ML estimates for real and hypothetical materials (not calculations).

Within ML-r²SCAN with hybrid band edges, amorphous Ge0.7Tm0.3O1.85 in contact with gallium nitride (remark: a learned potential made the glass; this method failed a lab check; 4f levels left out) is found to have a CBO (Ge0.7Tm0.3O1.85 relative to GaN) of 1.18 eV.

amorphous Al0.7Y0.3O1.29N0.14 in contact with gallium nitride was studied in ML-r²SCAN with hybrid band edges (remark: a learned potential made the glass; this method failed a lab check), where its CBO (Al0.7Y0.3O1.29N0.14 relative to GaN) equals 1.96 eV.